Approximate values: calculated results with some random noise added.

At the approximate HSE06 hybrid DFT level, the pairing energy for E_F at the VBM (> 0 is attractive) for the Sn-S pair (Sn_Ga–S_As) in GaAs is about -0.73 eV.
Entry for a boron–arsenic divacancy (Vac_B–Vac_As) in cubic BAs (remark: v_As–v_B(-1) can rearrange into a lower defect; v_As–v_B can rearrange into a lower defect; v_As(0) can rearrange into a lower defect): approximate r2SCAN meta-GGA pairing energy for (Vac_As-Vac_B)′ formed from Vac_As^{×} + Vac_B′ (> 0 is attractive) = 2.3 eV.
The short answer is that the approximate HSE06 hybrid DFT pairing energy for E_F at the CBM (> 0 is attractive) for the N-N pair (N_O–N_O) in Cu2O (Pn-3m, No. 224) is about -0.39 eV.
Approximate PBE0 puts the pairing energy for (Mg_B-S_N)^{×} formed from Mg_B′ + S_N^{•} (> 0 is attractive) for the S-Mg pair (S_N–Mg_B) in cubic BN at about 0.10 eV.
Approximate r2SCAN meta-GGA | the Y-Ge pair (Y_Al–Ge_Al) in sapphire (Al2O3) | pairing energy for (Ge_Al-Y_Al)′ formed from Ge_Al′ + Y_Al^{×} (> 0 is attractive) | about -0.2 eV
Approximate HSE06 hybrid DFT | the vacancy-Sn pair (Vac_Ga–Sn_Ga) in β-Ga2O3 (C2/m, No. 12) (remark: Sn_Ga–v_Ga(+2) can rearrange into a lower defect; the host may rearrange around Sn_Ga–v_Ga(+2); Sn_Ga–v_Ga can rearrange into a lower defect; v_Ga(+2) can rearrange into a lower defect; the host may rearrange around v_Ga(+2); v_Ga can rearrange into a lower defect) | pairing energy for Fermi level at the host's own trapped hole's level (> 0 is attractive) | about 0.3 eV
The approximate HSE06 hybrid DFT data give the pairing energy for E_F at the CBM (> 0 is attractive) for the H-N pair (H_i–N_O) in A-type La2O3 as -0.08 eV.
